All results below come from a machine-learned surrogate that estimates what the named method would give; none is a calculation or measurement. Some random noise has been added.

Going by ML-r2SCAN+rVV10, the relaxed work of adhesion for Fe(110) on Zr-ended aluminium diboride-type ZrB2(0001) with F at a coverage of 0.78 ML where the two meet (remark: this method has passed no lab check, and failed one on pairs that react) should be about 0.6 J/m2.
ML-HSE06 predicts the defect-pair binding energy (all species neutral, positive for attraction) for the 1NN complex of one Zn atom in an interstitial position with N occupying one O site in tetragonal SrTiO3 to be 3.2 eV.
The table lists the ML-HSE06 defect binding energy (pair and separate parts all uncharged, positive means bound) for rutile SnO2 with N on the O sublattice sitting right next to a single B interstitial as 2.96 eV.
ML-r2SCAN puts the minimum segregation energy (interface minus semiconductor interior, at the most favourable site) for an interface between Mo3Si (A15) and Ge(111) containing one Be atom in place of a host Ge atom (remark: an idealized interface) at -1.1 eV.
The predicted total binding energy for a vacancy with three Be and one Te on neighbouring lattice sites in germanium (remark: all defects neutral), using ML-HSE06, is 5.2 eV.
With ML-r2SCAN+rVV10, the work of separation (relaxed separated slabs minus the joined interface, per unit area, with the impurity on its preferred side) for the Au(001)/rock salt-type VC(001) interface with 2.1e14 atoms/cm² of B (remark: this method has passed no lab check, and failed one on pairs that react) is about 2.1 J/m2.
With exchange and correlation described by ML-r2SCAN+rVV10, the work of separation for the Al(001)/TiSi2(111) (C54 structure) interface after the addition of S at 2.2 atoms per nm² (remark: this method has passed no lab check, and failed one on pairs that react) is about 1.4 J/m2.
Note on the interface between Au(111) and scheelite-type BaWO4(001) containing 2.1 atoms/nm² of S (remark: this method failed a lab check: a work of adhesion's change between two substrates): work of adhesion (energy per area to part the interface into relaxed surfaces, leaving the impurity where the energy is lower) with ML-r2SCAN+rVV10 is 0.4 J/m2.
In ML-r2SCAN+rVV10, the work of separation (relaxed, with the impurity staying on whichever surface gives the lower energy) associated with CuZn(110) on CoSi(110) (FeSi structure) with 9.2e14 atoms/cm² of F where the two meet (remark: this method has passed no lab check, and failed one on pairs that react) is 0.45 J/m2.
Turning to the Br-on-Ge substitution in the first coordination shell of a substitutional As atom in germanium, the ML-HSE06 neutral binding energy (referenced to the two isolated neutral defects, positive if pairing is favoured) amounts to about 0.99 eV.
Result for a layer of Cu(111) on a substrate of RuO2(110) (rutile structure) with a sheet density of 1.0e15 B atoms per cm² sandwiched between them (remark: not checked against measurements), ML-r2SCAN level, impurity-modified work of separation: 1.9 J/m².
In the ML-r2SCAN description of the As_Si substitutional defect where AuCu meets Si(001) (remark: an idealized interface), the interfacial segregation energy is -0.90 eV.
Note that the ML-r2SCAN dopant segregation energy for one H atom in an interstitial position at the interface between TiB2 and Si(111) (remark: an idealized interface) is about -0.9 eV.
The ML-HSE06 data give the neutral-interstitial binding energy for the complex formed when an interstitial Cr atom joins a single Sb4V defect in Ge as 0.84 eV.
Question: For an interface between amorphous La2O3 and Si(001) containing the N-on-Si substitution (remark: an idealized interface; a learned potential made the glass), what is the energy of segregation (dopant at the optimal interface site minus dopant in the semiconductor) in ML-r2SCAN? Answer: -1.4 eV.
Using ML-r2SCAN, we find that the dopant segregation energy for the Lu/SiGe(110) heterointerface hosting an extra Au atom between lattice sites (remark: an idealized interface) is -3.39 eV.
